{"compound": "tetragonal AuMgO₂F", "space_group": "P4mm, no. 99", "method": "ML-r²SCAN", "absolute value of the hydrostatic piezoelectric charge coefficient [pC/N]": 3.0}
{"compound": "La3Ga4Al7", "space_group": "C2/m", "method": "ML-r²SCAN", "wavelength of the dip in reflectivity [nm]": 520}
{"compound": "rhombohedral Ba₂Cu₆InAl", "space_group": "R3̄m, no. 166", "method": "ML-r²SCAN", "imaginary part of the interband dielectric function at 2 eV": 12}
{"compound": "cubic Ca₆Mg₂₃Pt", "space_group": "Fm3̄m, no. 225", "method": "ML-r²SCAN", "average interband dielectric loss factor ε″ over the 800–2500 nm band": 60}
{"compound": "Zn3Bi2BPd9F", "space_group": "Cmcm", "method": "ML-r²SCAN", "cohesive energy with SOC [eV atom⁻¹]": 3.7}
{"compound": "hexagonal Li₃Co₁₈Bi₂C₂", "space_group": "P6/mmm, no. 191", "method": "ML-r²SCAN", "unscreened intraband plasma energy [eV]": 3.0}
{"compound": "K2NaEr3I4Cl8", "space_group": "P-1", "method": "ML-r2SCAN+rVV10", "vibrational free energy F_vib at T = 1000 K [meV atom⁻¹]": -500}
{"compound": "Ba2NdSbO6", "space_group": "P21/c", "system": "(112) surface", "method": "ML-r²SCAN", "occupied surface-state level above the bulk VBM [eV]": 0.41}